Estimates for ideal, clean interfaces

| Compound | Theory | Remark | Work of interfacial separation [J m-2] |
|---|---|---|---|
| P63/mmc trititanium aluminide (0001) deposited on P4/nmm lead chlorofluoride (001) | ML-estimated r2SCAN+rVV10 | this method failed a lab check: work of separation | 1.33 |
| Fm-3m titanium nitride (100) deposited on Fd-3m LuRh2 (100) | ML-estimated r2SCAN+rVV10 | - | 2.11 |